Copper vacancy hopping in Cu2GeSTe2 (No. 156) (ion charge: 1, path: the easiest) was studied in ML-HSE06 on a learned potential's paths, where its E_mig equals 0.56 eV.
Within ML-r2SCAN on a learned potential's paths, cesium vacancy hopping in Cd2Cs3F9Sn (No. 4) (ion charge: 2, path: the easiest) is found to have an E_mig of 0.78 eV.
Silver vacancy hopping in Ag6CrF12 (No. 148) (path: the easiest) was studied in ML-r2SCAN on a learned potential's paths, where its E_mig equals 0.39 eV.
Within ML-HSE06 on a learned potential's paths, copper vacancy hopping in Cu2GeMgSe4 (No. 31) (ion charge: 1, path: the easiest) is found to have an E_mig of 0.90 eV.
Within ML-r2SCAN on a learned potential's paths, N migration by the interstitial mechanism in Sc2Hf3N5 (C2/m) (path: the easiest) is found to have an E_mig of 1.41 eV.
Within ML-r2SCAN on a learned potential's paths, germanium vacancy hopping in Ge3NiSr (No. 65) (path: the easiest) is found to have an E_mig of 0.84 eV.
Magnesium vacancy hopping in MgN2Ti (No. 33) (ion charge: 2, path: the easiest) was studied in ML-r2SCAN on a learned potential's paths, where its E_mig equals 1.10 eV.
Within ML-r2SCAN on a learned potential's paths, S_i migration in CuFe2S2Te2 (No. 164) (path: the easiest) is found to have an E_mig of 0.58 eV.